Rough figures, taken from calculations and perturbed at random

Q: What does approximate HSE give for F on O's site next to Mg on In's site in bixbyite In2O3 in Ia-3?
A: The pair binding energy ((F_O–Mg_In)⁺ formed from F_O⁺ + Mg_In⁰, isolated defects minus complex) is -0.37 eV.

Q: What does approximate HSE give for C on O's site next to P on Si's site in alpha-quartz SiO2 in P3221 (remark: the host may rearrange around C_O–P_Si(+3); C_O–P_Si(+3) may not be converged)?
A: The pair binding energy ((C_O–P_Si)³⁺ formed from C_O²⁺ + P_Si⁺, isolated defects minus complex) is -1.31 eV.

Task: estimate the approximate HSE result for H at an interstitial site adjacent to F incorporated on the O sublattice in rutile SnO2.
Answer: pair binding energy (neutral defects, isolated defects minus complex) -0.21 eV

Q: What does approximate HSE give for Ga on Hf's site next to Ta on Hf's site in HfZrO4 in Pc (an ordered alloy) (remark: some electrons of Ga_Hf–Ta_Hf(-4) may be the host's own; the host may rearrange around Ga_Hf–Ta_Hf(-4); some electrons of Ta_Hf(-3) may be the host's own)?
A: The pair binding energy ((Ga_Hf–Ta_Hf)⁴⁻ formed from Ga_Hf⁻ + Ta_Hf³⁻, isolated defects minus complex) is 0.08 eV.